Surrogate-model predictions

Calculations on the C_Si-Pd_C pair in 3C-SiC [F-43m] with estimated HSE06 yield a binding energy (positive if they attract) (C_Si(0) + Pd_C(0) → C_Si–Pd_C(0)) of 2.35 eV.

Calculations on one Hf atom in an interstitial position directly beside the Ti-on-Hf substitution in HfO2 [Pca21] with estimated HSE06 (remark: shallow levels aren't counted) yield a ε(+1/0) above the valence band maximum of 4.57 eV.

With surrogate r2SCAN, we obtain for Ta substituting Al and migrating via a Al vacancy carrying total charge -3 in α-Al2O3 a diffusion barrier of 2.79 eV.